Approximate values from a learned model

When the Ti₂In₅/4H-SiC (000-1) contact is calculated with ML-r²SCAN with HSE06 band edges (remark: this method failed a lab check), the Ec − EF at the interface is 1.68 eV.

When the BaGe/AlP (110) contact is calculated with ML-r²SCAN with HSE06 band edges (remark: this method failed a lab check), the Ec − EF at the interface is 0.60 eV.

We ran ML-r²SCAN with HSE06 band edges on ZrVSi on GaN(10-10) (remark: this method failed a lab check) and found that its Ec − EF at the interface is 0.85 eV.

When the NbPt₂/α-Ga₂O₃ (11-20) contact is calculated with ML-r²SCAN with HSE06 band edges (remark: this method failed a lab check), the Ec − EF at the interface is 0.88 eV.

We ran ML-r²SCAN with HSE06 band edges on the HfNi₂Ga/AlGaAs₂ (110) contact (remark: this method failed a lab check) and found that its Ec − EF at the interface is 0.81 eV.

We ran ML-r²SCAN with HSE06 band edges on the Ti₃Ga/Si (111) contact, with Se segregated at the interface (remark: this method failed a lab check) and found that its Ec − EF at the interface is 0.34 eV.

When the NbPtSi/c-BN (110) contact is calculated with ML-r²SCAN with HSE06 band edges (remark: this method failed a lab check), the Ec − EF at the interface is 2.98 eV.

When Sc5Si3 on 6H-SiC(000-1) is calculated with ML-r²SCAN with HSE06 band edges (remark: this method failed a lab check), the Ec − EF at the interface is 0.94 eV.